Surrogate-model predictions

In(101)/rutile-type SnO2(100) interface
functional: ML-r²SCAN+rVV10
remark: this method failed a lab check: a work of adhesion's change between two substrates
work of separation (WoS): 1.01 J m-2

ZrPtGe(001) on MoSi2(110)
functional: ML-r²SCAN+rVV10
work of interfacial separation: 3.52 J m-2

Cr3C2(101) on LaP(100)
functional: ML-r²SCAN+rVV10
remark: this method failed a lab check: work of separation
work of interfacial separation: 2.6 J m-2

LaPb3(110) on Mo3Ga(110)
functional: ML-r²SCAN+rVV10
work of interfacial separation: 3.05 J m-2

In(110) on CaGeN2(110)
functional: ML-r²SCAN+rVV10
remark: this method failed a lab check: work of separation
work of interfacial separation: 0.97 J m-2

TaSb2(001) on B6As(10-11)
functional: ML-r²SCAN+rVV10
remark: this method failed a lab check: work of separation
work of interfacial separation: 3.18 J m-2

YSb(100) on Ca3SnO(100)
functional: ML-r²SCAN+rVV10
remark: this method failed a lab check: work of separation
work of interfacial separation: 0.81 J m-2

Mo2N(001) on NaTlO2(10-14)
functional: ML-r²SCAN+rVV10
remark: this method failed a lab check: work of separation
work of interfacial separation: 2.56 J m-2